orthorhombic CuGeMnO4 (space group #71) / ML-r2SCAN+U / bulk modulus K: 171 GPa